Surrogate-model predictions

ML-estimated r2SCAN+rVV10 run on Pbcn Mo2C(101) on R-3m RbDyO2(0001) (remark: this method failed a lab check: work of separation) finished: work of separation = 0.5 J/m²
ML-estimated r2SCAN+rVV10 run on InSe (0001) (R3m)/LaNbO₄ (221̄) (C2/c) junction finished: work of separation = 0.4 J/m²
ML-estimated r2SCAN+rVV10 run on Fm-3m Au(100) on P63/mmc NbSe2(0001) finished: work of separation = 1.3 J/m²
ML-estimated r2SCAN+rVV10 run on ZrN (100) (Fm3̄m)/ZnF₂ (110) (P4₂/mnm) junction (remark: this method failed a lab check: work of separation) finished: work of separation = 1.5 J/m²
ML-estimated r2SCAN+rVV10 run on ZrS₂ (0001) (P3̄m1)/SrNiF₆ (101̄0) (R3̄m) junction finished: work of separation = 0.2 J/m²
ML-estimated r2SCAN+rVV10 run on Fdd2 Ba3P4(010) on Cmcm CaPtO3(010) finished: work of separation = 2.8 J/m²
ML-estimated r2SCAN+rVV10 run on Th₃N₄ (0001) (R3̄m)/Cu₂CdSiSe₄ (010) (Pmn2₁) junction finished: work of separation = 1 J/m²
ML-estimated r2SCAN+rVV10 run on Y₅Si₃ (101̄0) (P6₃/mcm)/Nb₂GaC (0001) (P6₃/mmc) junction finished: work of separation = 3.8 J/m²
ML-estimated r2SCAN+rVV10 run on Co₂Si (101) (Pnma)/Ag₂BaSnS₄ (100) (I222) junction (remark: this method failed a lab check: work of separation) finished: work of separation = 2.1 J/m²
ML-estimated r2SCAN+rVV10 run on La (110) (Fm3̄m)/Sr₄P₂O (001) (I4/mmm) junction (remark: this method failed a lab check: work of separation) finished: work of separation = 1.1 J/m²
ML-estimated r2SCAN+rVV10 run on SrHg (110) (Pm3̄m)/AgLaOS (001) (P4/nmm) junction (remark: this method failed a lab check: work of separation) finished: work of separation = 1.8 J/m²
ML-estimated r2SCAN+rVV10 run on F-43m AlSb(110) on Fm-3m SrS(100) finished: work of separation = 0.5 J/m²